Estimates, from a fitted model

For each compound: ML-estimated formation enthalpy [eV/atom]; ML-estimated polycrystalline bulk modulus [GPa]
intermetallic TaW2 = -0.05 281
intermetallic Y4Ga23Ni6 = -0.48 95
intermetallic KTl = -0.21 15.0
Hf2Ir = -0.78 153
nickel thulium antimonide Ni2TmSb = -0.69 122
TmBr3 (thulium(III) bromide) = -2.2 17.3
cubic lithium aluminum arsenide Li3AlAs2 (No. 206) = -0.78 45.7
Al0.84B0.16N = -1.5 213
PrFO = -4.2 122
Eu2I2Cl2O = -2.4 27.0
intermetallic RbAg13 = -0.01 81
intermetallic CrBiRu = 0.05 119
Br5Li3Sr = -2.1 23.6
Ti0.7Mn0.3Co3 = -0.23 185
iron titanium boride Fe2TiB = -0.49 227
P-1 Tm2W5O13 = -2.6 177
silver ruthenium iodide AgRu2I7 = -0.22 19.4
yttrium hafnium zirconium chloride YHf0.95Zr0.05Cl0.7 = -1.0 68
AlTl2Cl5 = -1.5 13.2
tin platinum selenide Sn3PtSe6 = -0.46 44.6
intermetallic ScZn3 = -0.39 88
intermetallic CePt2 = -1.1 159
Ti3Ge2 = -0.73 137
hexagonal hafnium silicide Hf5Si3 (No. 193) = -0.8 145
hexagonal intermetallic CoBi (No. 194) = 0.10 109
HHfN = -1.3 174
intermetallic Li3Fe22 = 0.02 124
SbF5 (antimony pentafluoride) = -2.3 14.2
CoAsFe = -0.21 136
W3Al = -0.09 271
intermetallic Ca3RuRh14 = -0.15 180
PdBr = -0.36 32.1